| Compound | Symmetry | Functional | Remark | Result |
|---|---|---|---|---|
| copper monotelluride (001) [Pmmn]/arsenic telluride (201) [C2/m] | - | ML-r2SCAN+rVV10 with HSE06 band edges | this method failed a lab check | E_c − E_F at the interface 0.4 eV |
| Sc3MnRb3S8 | R-3m, #166 | ML-r2SCAN+rVV10 | - | conduction-band effective mass 1.1 mₑ |